Calculated results with some random noise added

monoclinic HfO2 (space group P21/c), O_i-O_i complex
functional: approximate HSE06
remark: O_i–O_i(0) is lower with its parts further apart
thermodynamic charge transition level (+1/0) from the valence band: 1.37 eV

4H-SiC (space group P63mc), C on Si's site next to C on Si's site
functional: approximate HSE06
+1/0 ionization level above the VBM: 0.09 eV